ML estimates for real and hypothetical materials (not calculations):

When a cubic MnGa<sub>4</sub>(110) slab in Im-3m is calculated with ML-RPBE, the adsorption energy of OH by RPBE is -0.58 eV.

We ran ML-DFT (r2SCAN) on paramelaconite (Cu<sub>4</sub>O<sub>3</sub>) and found that its mean linear thermal expansion at 300 K is 4.3 ppm/K.

When the (10-1) surface of Y3TiO5(OH)3 in P21/m (from the bulk band edges) is calculated with ML-r2SCAN+U, the ionization potential is 6.18 eV.

When Zr at the La position in orthorhombic Ba<sub>2</sub>LaGaO<sub>5</sub> in Cmc2<sub>1</sub> is calculated with ML-hybrid DFT (HSE06) (remark: further charges may be stable), the transition level above valence band (0/-1) is 4.49 eV.

We ran ML-DFT (r2SCAN) on a trigonal Nb<sub>2</sub>Al<sub>8</sub>Cr<sub>2</sub>Ga<sub>4</sub>Ir<sub>5</sub>(10-10) slab in P-3m1 and found that its surface energy is 1.82 J/m².

When Li2Ta3O5 in C2/m is calculated with ML-DFT (r2SCAN), the estimated band gap is 0.00 eV.

When a Fm-3m Cs<sub>2</sub>TeCl<sub>6</sub>(100)/P-4m2 InGaAs<sub>2</sub>(100) [zincblende (110)] stack, lattice match 2 is calculated with ML-r2SCAN+rVV10 with HSE06 band edges, the valence offset (film less substrate) is -2.03 eV.

We ran ML-DD-RSH-CAM on a F vacancy in rhombohedral potassium hexafluorotantalate(V) (KTaF<sub>6</sub>) in R-3 (remark: further charges may be stable) and found that its transition level above valence band (+1/0) is 8.97 eV.

When an orthorhombic CoGa<sub>3</sub>(110) slab in Cmmm is calculated with ML-DFT (r2SCAN), the work function is 4.29 eV.

We ran ML-DFT (r2SCAN) on amorphous Mo<sub>0.66</sub>Zr<sub>0.2</sub>Co<sub>0.14</sub> (remark: a learned potential made the glass) and found that its density is 8.99 g/cm³.

We ran ML-DFT (r2SCAN) on a cubic Ti<sub>3</sub>PbC(100) slab in Pm-3m and found that its surface energy is 1.55 J/m².

We ran ML-r2SCAN+rVV10 on the (010) surface of BeCdTe2 in Amm2 (from the bulk band edges) and found that its ionization potential is 5.17 eV.